Estimates, from a fitted model

This thesis concerns LaPt₁.₂Si₀.₈, which has an ML-estimated Debye temperature of 170 K.
In the case of NY(TeO₃)₂, the room-temperature ML-estimated Debye temperature θ_D is 285 K.
Exercise 4. Use the fact that the ML-estimated Debye temperature of Tb₂CoSn₂ is 220 K.
Na₀.₂₉₇K₀.₀₀₃MoS₂ possesses an ML-estimated Debye temperature θ_D of 274 K.
Lab notebook, p. 12: Pd₂Ni₀.₅₂Fe₀.₄₈, ML-estimated Debye temperature θ_D = 320 K
At ambient conditions the ML-estimated Debye characteristic temperature of NbPNi₂ is 330 kelvins.
What's the ML-estimated Debye temperature of LaFe4Sn12? It's 310 kelvin.
If I recall correctly, Ta₀.₉₆Hf₀.₀₄ has an ML-estimated Debye temperature of 262 K.